## Co2Se3Si3 (R-3)
ML-r²SCAN+rVV10 results
mean phonon frequency: 256 cm-1

## CoLa2N2 (I4/mmm)
ML-DFT-r2SCAN results
mean phonon frequency: 234 cm-1

## Ba3LaScTe6 (P-6m2)
ML-r²SCAN+rVV10 results
mean phonon frequency: 97 cm-1

## Cs2TeSe3 (P6322)
ML-DFT-r2SCAN results
mean phonon frequency: 89 cm-1